However they are worded, all statements below give machine-learned estimates of the named method's results, not calculations or measurements. Some random noise has been added.

ML-predicted r2SCAN predicts the bulk-to-interface segregation energy for the Mg_Ge substitutional defect at the Ir2Si (Co2Si type)/Ge(110) interface (remark: an idealized interface) to be -2.2 eV.
With the ML-predicted r2SCAN functional, the segregation energy (energy change on moving the dopant from inside the semiconductor to its most stable interface site) for As substituting for Si at the GdSi2/Si(110) interface (remark: an idealized interface) works out to -1.2 eV.
[ML-predicted r2SCAN] The solute segregation energy (energy with the dopant at its preferred interface site less that with it in the semiconductor) for P occupying one Si site at an interface site in the Li (bcc)/SiGe(110) stack (remark: an idealized interface) is about -1.3 eV.
If you need the interface segregation energy (referenced to the dopant inside the semiconductor, negative if the best interface site attracts it) for the Be-on-Ge substitution at the Ca5Si3/Ge(111) interface (remark: an idealized interface), ML-predicted r2SCAN gives -0.21 eV.
At the ML-predicted r2SCAN level, the solute segregation energy (energy with the dopant at its preferred interface site less that with it in the semiconductor) for one O atom in an interstitial position at the Si(111) face beneath a layer of Pt (remark: an idealized interface) is about -1.4 eV.
We report the ML-predicted r2SCAN best-site segregation energy for an interstitial F atom sitting between the YRh film and the Si(111) surface (remark: an idealized interface) as -1.14 eV.
We consider a substitutional N atom where BaGe meets Si(111) (remark: an idealized interface), for which the ML-predicted r2SCAN dopant segregation energy (positive if the dopant prefers the semiconductor interior to every interface site) is about -2.58 eV.
For the V3Ge/Si(110) heterointerface hosting one S atom in place of a host Si atom (remark: an idealized interface), we find the ML-predicted r2SCAN bulk-to-interface segregation energy to be -2.5 eV.
The value we adopt for the ML-predicted r2SCAN segregation energy of the PdGe (MnP type)/Si(111) interface with a single W interstitial (remark: an idealized interface) is -2.2 eV.
